Surrogate-model predictions

## rutile O2Sn, pair made of manganese replacing tin and zinc replacing tin
surrogate HSE06 results
E_bind (neutral pair from neutral constituents, positive if bound): 1.44 eV

## rutile GeO2, sulfur–vacancy pair moving on the oxygen sublattice, +2 charge state
ML-predicted HSE06 results
migration barrier: 2.62 eV

## β-N4Si3, pair made of zinc replacing silicon and the hydrogen interstitial
surrogate HSE06 results
E_bind ((Zn_Si–H_i)^{0} formed from Zn_Si^{-} + H_i^{+}, positive if bound): 1.26 eV

## α-GaN, pair made of beryllium replacing gallium and niobium replacing gallium
ML-estimated HSE06 results
E_bind ((Be_Ga–Nb_Ga)^{-} formed from Be_Ga^{-} + Nb_Ga^{0}, positive if bound): 0.17 eV

## monoclinic HfO2 (space group P21/c), C on O's site next to I on O's site
estimated HSE06 results
E_bind ((C_O–I_O)^{7+} formed from C_O^{6+} + I_O^{+}, positive if bound): -0.15 eV

## theta-Al2O3, pair made of carbon replacing oxygen and the cobalt interstitial
ML-HSE06 results
E_bind ((C_O–Co_i)^{+} formed from C_O^{0} + Co_i^{+}, positive if bound): 1.41 eV

## bulk 2H-Se2W, Sn_i diffusion, +2 charge state
ML-estimated r2SCAN results
migration barrier: 1.46 eV

## monoclinic hafnium zirconium oxide HfZrO4 (space group Pc), pair made of indium replacing zirconium and lanthanum replacing hafnium, alloy with ordered site occupancy
ML-predicted HSE06 results
E_bind (neutral pair from neutral constituents, positive if bound): 0.9 eV

## baddeleyite (O2Zr), pair made of phosphorus replacing oxygen and the potassium interstitial
surrogate HSE06 results
E_bind ((P_O–K_i)^{2+} formed from P_O^{+} + K_i^{+}, positive if bound): 0.2 eV

## InP (space group F-43m), He migration by the interstitial mechanism, zinc-blende, charge 0
estimated HSE06 results
migration barrier: 0.79 eV

## 4H-CSi, pair made of the nitrogen interstitial and the sodium interstitial
ML-HSE06 results
E_bind (neutral pair from neutral constituents, positive if bound): 2.45 eV

## wurtzite OZn, pair made of fluorine replacing oxygen and the lithium interstitial
ML-predicted HSE06 results
E_bind (neutral pair from neutral constituents, positive if bound): -0.54 eV

## α-quartz SiO2 (space group P3221), B on Si's site next to Se on O's site
estimated HSE06 results
E_bind ((B_Si–Se_O)^{0} formed from B_Si^{0} + Se_O^{0}, positive if bound): 2.38 eV

## bixbyite In2O3, pair made of phosphorus replacing oxygen and titanium replacing indium
ML-HSE06 results
E_bind ((P_O–Ti_In)^{4+} formed from P_O^{3+} + Ti_In^{+}, positive if bound): -0.28 eV

## Ga2O3 (space group C2/m), Hf migration by the interstitial mechanism, β-phase, charge +2
surrogate r2SCAN results
migration barrier: 1.87 eV

## diamond-cubic Si, Au_i diffusion, -1 charge state
ML-predicted r2SCAN results
migration barrier: 0.62 eV

## rock-salt MgO, Lu_i diffusion, +1 charge state
ML-predicted r2SCAN results
migration barrier: 1.81 eV

## zinc-blende GaAs (space group F-43m), Hf on Ga's site next to La on Ga's site
ML-estimated HSE06 results
E_bind ((Hf_Ga–La_Ga)^{+} formed from Hf_Ga^{+} + La_Ga^{0}, positive if bound): 0.05 eV

## wurtzite BeO, yttrium–vacancy pair moving on the beryllium sublattice, -1 charge state
ML-estimated HSE06 results
migration barrier: 3.1 eV

## wurtzite AlN (space group P6_3mc), pair made of carbon replacing aluminum and zinc replacing aluminum
surrogate HSE06 results
E_bind ((C_Al–Zn_Al)^{+} formed from C_Al^{+} + Zn_Al^{0}, positive if bound): 0.88 eV

## bcc Nb, silver–vacancy pair moving on the niobium sublattice
surrogate r2SCAN results
migration barrier: 1.06 eV

## rutile TiO2 (space group P42/mnm), In on Ti's site next to interstitial F
ML-HSE06 results
E_bind (neutral pair from neutral constituents, positive if bound): 0.59 eV

## diamond-cubic Ge, pair made of the oxygen interstitial and the oxygen interstitial
ML-estimated HSE06 results
E_bind ((O_i–O_i)^{0} formed from O_i^{0} + O_i^{0}, positive if bound): 0.6 eV

## zinc-blende GeSi, pair made of carbon replacing germanium and phosphorus replacing germanium, alloy with ordered site occupancy
ML-estimated HSE06 results
E_bind (E_F = E_v + E_g/2, positive if bound): -0.13 eV